Estimates for ideal, clean interfaces

| crystal | theory | remark | result |
|---|---|---|---|
| orthorhombic BaPd(010)/β′-NbRu(110) | estimated r2SCAN+rVV10 | - | ideal work of separation (W_sep) 2 J m-2 |
| CuPd(110) deposited on Al-terminated 211 MAX-type Ta2AlC(0001) | estimated r2SCAN+rVV10 | this method has passed no lab check, and failed one on pairs that react | separation work 4.2 J m-2 |